Estimated by a model fitted to DFT

When Pt(111) [Fm-3m] on Fe(100) [Im-3m] is calculated with ML-predicted r²SCAN+rVV10, the work of separation (WoS) is 4.96 J/m2.
We ran ML-predicted r²SCAN+rVV10 on TiAl(101) [P4/mmm] on Be(10-10) [P6₃/mmc] and found that its work of separation (WoS) is 3.39 J/m2.
When I4/mmm Pt2Si(100) on R32 Ni3S2(21-31) is calculated with ML-predicted r²SCAN+rVV10, the work of separation (WoS) is 1.51 J/m2.
When the K(110)/lithium niobate-structured LiNbO₃(11−20) interface is calculated with ML-predicted r²SCAN+rVV10 (remark: this method failed a lab check: a work of adhesion's change between two substrates), the interfacial cleavage energy is 0.91 J/m2.
When Ag(111) on Ta2C(0001) (anti-CdI2 structure) is calculated with ML-predicted r²SCAN+rVV10 (remark: this method has passed no lab check, and failed one on pairs that react), the interfacial cleavage energy is 3.28 J/m2.
We ran ML-predicted r²SCAN+rVV10 on P-6m2 ZrTe(11-20) on R-3m Sb(01-15) and found that its work of separation (WoS) is 1.13 J/m2.
When Ti₉Se₂(100) [Pbam] on TlF₃(101) [Pnma] is calculated with ML-predicted r²SCAN+rVV10 (remark: this method failed a lab check: work of separation), the work of separation (WoS) is 7.46 J/m2.
When I4/mcm CoSn2(101) on Fm-3m TaN(100) is calculated with ML-predicted r²SCAN+rVV10, the work of separation (WoS) is 1.68 J/m2.
When NbSe₂(0001) [P6₃/mmc] on MgI₂(0001) [P-3m1] is calculated with ML-predicted r²SCAN+rVV10 (remark: this method failed a lab check: work of separation), the work of separation (WoS) is 0.23 J/m2.
When P4/mmm TaRu(101) on Fd-3m YIr2(111) is calculated with ML-predicted r²SCAN+rVV10, the work of separation (WoS) is 4.27 J/m2.
When Fm-3m Al(111) on I4/mmm NbGa3(112) is calculated with ML-predicted r²SCAN+rVV10, the work of separation (WoS) is 2.4 J/m2.
We ran ML-predicted r²SCAN+rVV10 on YbIn(110) [Pm-3m] on NbRuSb(110) [F-43m] (remark: this method failed a lab check: work of separation) and found that its work of separation (WoS) is 2.3 J/m2.
We ran ML-predicted r²SCAN+rVV10 on TaB₂(10-12) [P6/mmm] on InSb(110) [F-43m] (remark: this method failed a lab check: work of separation) and found that its work of separation (WoS) is 2.01 J/m2.
When BaS₃(100) [P-42₁m] on BaZnOS(110) [Cmcm] is calculated with ML-predicted r²SCAN+rVV10, the work of separation (WoS) is 1 J/m2.
When Pd(100) [Fm-3m] on ZrSiS(001) [P4/nmm] is calculated with ML-predicted r²SCAN+rVV10, the work of separation (WoS) is 2.14 J/m2.
We ran ML-predicted r²SCAN+rVV10 on Cu₂HgGeS₄(001) [I-42m] on NaCl(100) [Fm-3m] and found that its work of separation (WoS) is 0.36 J/m2.
We ran ML-predicted r²SCAN+rVV10 on TiAl₃(112) [I4/mmm] on La₂O₃(01-11) [P-3m1] (remark: this method failed a lab check: work of separation) and found that its work of separation (WoS) is 1.22 J/m2.
When ScAs(100) [Fm-3m] on AgAuF₄(100) [I4/mcm] is calculated with ML-predicted r²SCAN+rVV10 (remark: this method failed a lab check: work of separation), the work of separation (WoS) is 2.41 J/m2.
We ran ML-predicted r²SCAN+rVV10 on SnF₃(110) [Fm-3m] on RbNdSe₂(10-14) [R-3m] and found that its work of separation (WoS) is 0.57 J/m2.
When ScB₁₂(111) [Fm-3m] on Tm(10-10) [P6₃/mmc] is calculated with ML-predicted r²SCAN+rVV10, the work of separation (WoS) is 4.79 J/m2.
We ran ML-predicted r²SCAN+rVV10 on AgYTe₂(001) [P-42₁m] on AlF₃(01-12) [R-3c] and found that its work of separation (WoS) is 0.92 J/m2.
We ran ML-predicted r²SCAN+rVV10 on SrNbO₃(100) [Pnma] on Co₂MnGa(110) [Fm-3m] and found that its work of separation (WoS) is 2.77 J/m2.
When the Bi(0001)/CuAl2-structured Ni₂B(112) interface is calculated with ML-predicted r²SCAN+rVV10 (remark: this method has passed no lab check, and failed one on pairs that react), the interfacial cleavage energy is 1.86 J/m2.
We ran ML-predicted r²SCAN+rVV10 on I-42m Ag2BaGeS4(110) on Pnma SnSe(100) and found that its work of separation (WoS) is 0.67 J/m2.